Output of a DFT surrogate for materials that may not exist:

Task: estimate the ML-DFT-r2SCAN result for B2Mn2Sc [I4/mmm].
Answer: ratio of bulk modulus to shear modulus 1.3

Q: What does ML-DFT-r2SCAN give for V6RuRh5 [Pnnm]?
A: The ratio of bulk modulus to shear modulus is 2.5.

Q: What does ML-DFT-r2SCAN give for tricopper silicide [Pm-3m]?
A: The ratio of bulk modulus to shear modulus is 2.5.

Q: What does ML-DFT-r2SCAN give for B6IrMg2 [Pbam]?
A: The ratio of bulk modulus to shear modulus is 1.3.

Task: estimate the ML-DFT-r2SCAN result for AlBaGaMg [Pmma].
Answer: ratio of bulk modulus to shear modulus 1.4

Q: What does ML-DFT-r2SCAN give for Hf6MgMn [P4/mmm]?
A: The ratio of bulk modulus to shear modulus is 1.9.

Task: estimate the ML-DFT-r2SCAN result for Au2F8Sr [I422].
Answer: ratio of bulk modulus to shear modulus 2.4

Q: What does ML-DFT-r2SCAN give for La2In3Mg [Fmmm]?
A: The ratio of bulk modulus to shear modulus is 1.5.

Task: estimate the ML-r2SCAN+rVV10 result for Ba3Sb2 [P-3m1].
Answer: ratio of bulk modulus to shear modulus 2.1

Task: estimate the ML-DFT-r2SCAN result for Al3CoGe2Zr3 [P-62m].
Answer: ratio of bulk modulus to shear modulus 1.6

Q: What does ML-DFT-r2SCAN give for YCuGe2 [P21/m]?
A: The ratio of bulk modulus to shear modulus is 2.1.

Task: estimate the ML-r2SCAN+rVV10 result for calcium antimonide [P-3m1].
Answer: ratio of bulk modulus to shear modulus 2.3

Q: What does ML-DFT-r2SCAN give for AlAs2Ni8 [Immm]?
A: The ratio of bulk modulus to shear modulus is 2.6.

Task: estimate the ML-r2SCAN+U result for Al3Ga4LaO10 [Pm].
Answer: ratio of bulk modulus to shear modulus 1.9

Q: What does ML-DFT-r2SCAN give for Ca2Ta2O7 [Cmc21]?
A: The ratio of bulk modulus to shear modulus is 1.9.

Task: estimate the ML-DFT-r2SCAN result for Ge3Te4 [C2/m].
Answer: ratio of bulk modulus to shear modulus 2.6

Q: What does ML-DFT-r2SCAN give for La3O7V [P2_1/m]?
A: The ratio of bulk modulus to shear modulus is 2.2.

Q: What does ML-r2SCAN+rVV10 give for Au10Bi20Ir2La5Rh3 [P3m1]?
A: The ratio of bulk modulus to shear modulus is 3.2.

Q: What does ML-DFT-r2SCAN give for HfScZn [Cmcm]?
A: The ratio of bulk modulus to shear modulus is 1.8.

Q: What does ML-DFT-r2SCAN give for As15Rh2Zr13 [Cmmm]?
A: The ratio of bulk modulus to shear modulus is 1.9.

Task: estimate the ML-r2SCAN+rVV10 result for sodium diselenide [P6_3/mmc].
Answer: ratio of bulk modulus to shear modulus 1.9

Task: estimate the ML-DFT-r2SCAN result for Ga3Ni3RhRu2 [P-62m].
Answer: ratio of bulk modulus to shear modulus 2.8

Q: What does ML-DFT-r2SCAN give for B2In6O18Os2Zn [P2_1/m]?
A: The ratio of bulk modulus to shear modulus is 2.3.

Task: estimate the ML-DFT-r2SCAN result for boron oxide [P3_2].
Answer: ratio of bulk modulus to shear modulus 0.97

Q: What does ML-DFT-r2SCAN give for Ba2In3MgRh2 [Cm]?
A: The ratio of bulk modulus to shear modulus is 2.1.

Task: estimate the ML-DFT-r2SCAN result for C2Hf4Tl2Zn [P4/mmm].
Answer: ratio of bulk modulus to shear modulus 1.7

Q: What does ML-DFT-r2SCAN give for Ir4Ru [I4/m]?
A: The ratio of bulk modulus to shear modulus is 1.5.

Task: estimate the ML-DFT-r2SCAN result for GaLa4Sb [C2/c].
Answer: ratio of bulk modulus to shear modulus 2.0

Task: estimate the ML-DFT-r2SCAN result for NbAl3CuSiNiRu3 [Pmmm].
Answer: ratio of bulk modulus to shear modulus 1.9

Q: What does ML-DFT-r2SCAN give for B4DyNi4 [P4_2/nmc]?
A: The ratio of bulk modulus to shear modulus is 2.2.

Task: estimate the ML-DFT-r2SCAN result for Ba2Ge2OSc2 [I4/mmm].
Answer: ratio of bulk modulus to shear modulus 1.4

Q: What does ML-DFT-r2SCAN give for Ag3CuGa4Mn2 [P-4m2]?
A: The ratio of bulk modulus to shear modulus is 3.2.